Predictions of a model fitted to DFT for materials that may not exist (not calculations):

When the (101) surface of H11C6S2N7O2 (P-1) is calculated with ML-r²SCAN+rVV10, the valence band maximum below the vacuum level is 6.13 eV.
We ran ML-r²SCAN+rVV10 on Li7BiTe2(114) (I4/mmm, No. 139) and found that its valence band maximum below the vacuum level is 3.75 eV.
We ran ML-r²SCAN+rVV10 on LaInTe2(100) (I4_1/amd, No. 141) and found that its valence band maximum below the vacuum level is 4.07 eV.
We ran ML-r²SCAN+rVV10 on the (01-12) surface of Cd3SeS2 (P-3m1) and found that its valence band maximum below the vacuum level is 5.43 eV.
When WSbO5(010) (P2_1/c, No. 14) is calculated with ML-r²SCAN+rVV10, the valence band maximum below the vacuum level is 6.58 eV.
When SrO2(201) (Pa-3, No. 205) is calculated with ML-r2SCAN, the valence band maximum below the vacuum level is 3.67 eV.
We ran ML-r2SCAN on the (21-31) surface of Sr2CuO2F (R-3m) and found that its valence band maximum below the vacuum level is 3.72 eV.
When Sr3CaAl4Si4N12(20-1) (P2_1, No. 4) is calculated with ML-r²SCAN+rVV10, the valence band maximum below the vacuum level is 3.90 eV.
When DyAl3H6C9(101) (Pnma, No. 62) is calculated with ML-r²SCAN+rVV10 (remark: 4f levels left out), the valence band maximum below the vacuum level is 4.28 eV.
We ran ML-r2SCAN on the (112) surface of FeVO4 (Cmcm) and found that its valence band maximum below the vacuum level is 7.54 eV.
We ran ML-r2SCAN on Si8C7ONH(11-20) (P3m1, No. 156) and found that its valence band maximum below the vacuum level is 5.28 eV.
We ran ML-r²SCAN+rVV10 on Tl8MnO6(10-11) (R-3, No. 148) and found that its valence band maximum below the vacuum level is 4.28 eV.
We ran ML-r²SCAN+rVV10 on the (112) surface of Al2PAs (P-4m2) and found that its valence band maximum below the vacuum level is 5.76 eV.
When the (101) surface of CaSiSb2 (I-42d) is calculated with ML-r²SCAN+rVV10, the valence band maximum below the vacuum level is 4.14 eV.
When Rb4HfZnGe2As6(010) (C222, No. 21) is calculated with ML-r²SCAN+rVV10, the valence band maximum below the vacuum level is 2.03 eV.
When Mg4Ta2F9(100) (Pbcn, No. 60) is calculated with ML-r2SCAN, the valence band maximum below the vacuum level is 3.47 eV.
We ran ML-r²SCAN+rVV10 on CdZnS2(102) (I-42d, No. 122) and found that its valence band maximum below the vacuum level is 6.31 eV.
We ran ML-r²SCAN+rVV10 on Ca2Mg2Sb2O(001) (I4/mmm, No. 139) and found that its valence band maximum below the vacuum level is 3.53 eV.
When Mn3V2O8(02-21) (R-3m, No. 166) is calculated with ML-r2SCAN, the valence band maximum below the vacuum level is 5.96 eV.
We ran ML-r2SCAN on YLa3Se6(0001) (P6_322, No. 182) and found that its valence band maximum below the vacuum level is 5.29 eV.
We ran ML-r2SCAN on the (001) surface of Cs5Au4I (P4/mmm) and found that its valence band maximum below the vacuum level is 4.06 eV.
When Mg7BeSn7Hg15S30(102) (I-42m, No. 121) is calculated with ML-r2SCAN, the valence band maximum below the vacuum level is 5.48 eV.
We ran ML-r2SCAN on InB4P5(120) (I-4, No. 82) and found that its valence band maximum below the vacuum level is 5.48 eV.
We ran ML-r2SCAN on Th2ZrO6(10-11) (P-3m1, No. 164) and found that its valence band maximum below the vacuum level is 6.36 eV.